Estimates, from a fitted model

# ML-estimated formation enthalpy per atom [eV atom⁻¹]; ML-estimated Debye temperature [K]; ML-estimated isotropic shear modulus [GPa]; ML-estimated thermal conductivity k [W/(cm K)]; ML-estimated fusion temperature [kelvins]
HNiTe$_2$ = -0.15, 207, 20.3, 0.13, 850
Cu$_{1.77}$Ag$_{0.03}$Se = -0.19, 205, 17.9, 0.015, 1200
CS$_3$ = 0.14, 224, 7.7, 0.038, 440
P$_{0.3}$In$_{1.7}$ = -0.08, 153, 14.0, 0.18, 460
ytterbium(III) hydride (YbH$_3$) = -0.51, 347, 34.9, 0.052, 1000
W3N = -0.15, 343, 139, 0.22, 2600
Li$_5$Mg$_2$ = -0.03, 328, 7.0, 0.62, 520
NaZn$_2$Cd = -0.09, 246, 22.7, 0.55, 680
In$_3$W = 0.14, 234, 51, 0.053, 1300
LaZnCl$_5$ = -2.23, 228, 14.0, 0.009, 820
trimagnesium diarsenate (Mg$_3$(AsO$_4$)$_2$) = -2.39, 516, 47.5, 0.048, 1700
ZnP = -0.30, 380, 49.2, 0.031, 1200
BaI$_2$(H$_2$O)$_2$ = -1.40, 174, 9.4, 0.010, 650
BaGeMo$_2$O$_9$ = -2.27, 333, 30.3, 0.022, 1300
Al$_2$TcO$_4$F$_2$ = -2.92, 628, 87, 0.067, 1600
Zn0.6Cd0.4Se (F-43m) = -0.78, 227, 22.1, 0.035, 1500